# Values estimated by a neural network (not first-principles results)

ML-HSE06 run on triclinic FeGd6F10 in P-1 finished: estimated band gap = 1.09 eV
ML-HSE06 run on Sr3CoTa2O9 in P-3m1 finished: estimated band gap = 3.53 eV
ML-HSE06 run on hexagonal cesium hexafluorotantalate(V) in P-62m finished: estimated band gap = 8.60 eV
ML-HSE06 run on monoclinic CrPtF6 in C2 finished: estimated band gap = 2.76 eV